Task: estimate the ML-r²SCAN+rVV10 result for double-layer SnTeS (remark: this method failed a lab check).
Answer: interfacial work of separation 0.267 J/m²